Surrogate-model predictions for known or invented materials (not simulated directly)

[ML-r2SCAN+rVV10] trigonal Hg₂Te (P3m1, no. 156): E_f = -0.03 eV/atom
[ML-DFT (r2SCAN)] triclinic OsIr₂SnAl (P1̄, no. 2): E_f = -0.29 eV/atom